Neural-network predictions for known or invented materials (not calculations)

## orthorhombic Na2SnS3 [Immm]
ML-r2SCAN results
dE_g/dP: 27 meV/GPa

## α-bismuth tetratitanate, point defect H_i
ML-DD-RSH-CAM results
remark: further charges may be stable
E_CBM - E(+1/0): 0.32 eV

## triclinic SrLaLuSnO6 [P1]
ML-r2SCAN+U results
elastic stiffness constant C33: 259 GPa

## monoclinic MgCr2O7 (magnesium dichromate) [P2_1/c], (100) face
ML-r2SCAN results
filled surface-state level above Ev: 0.340 eV

## rhombohedral KMg2Zr2Sb5 [R-3m]
ML-r2SCAN+rVV10 results
Young's modulus (Y): 46.3 GPa

## monoclinic Ba2Sr3Mg2Te3O16 [P2_1/c]
ML-HSE06 results
predicted direct gap Eg^dir: 4.34 eV

## Ba6Sr4Mn5Sn5S30 [Fm-3m]
ML-r2SCAN+U results
paramagnetic Curie temperature θp: 5 K

## P63/mmc Pt2B(0001) on P63/mmc V2AlC(0001), fit 2
ML-r2SCAN+rVV10 results
CPD: 0.55 eV

## monoclinic RbCr5S8 [C2/m]
ML-r2SCAN results
paramagnetic Curie temperature θp: -9 K

## tetragonal Hf2VIn [P4/mmm]
ML-r2SCAN results
spectral width of the indefinite-permittivity range: 0.000 eV

## hexagonal Ti3V8Ni3W8 [P-6]
ML-r2SCAN results
C_abs/V of a small sphere in water (700–1350 nm): 3.42 μm²/μm³

## monoclinic CsK4ReO6 [C2/m]
ML-r2SCAN results
minimum lattice thermal conductivity: 0.705 W/mK

## hexagonal Mg(0001) on orthorhombic BaAu2P4(001)
ML-r2SCAN+rVV10 with HSE06 band edges results
remark: this method failed a lab check
Schottky barrier height for holes: 0.48 eV

## rhombohedral NaCaI3 [R3c]
ML-HSE06 results
birefringence Δn: 0.011

## tetragonal ScThNi2 [P4/mmm]
ML-PBEsol results
electronic density of states at the Fermi level N(EF): 0.86 per eV per atom

## Im-3m Ta(110) on I-42d ZnGeP2(110)
ML-r2SCAN+rVV10 results
interface dipole potential: 0.30 eV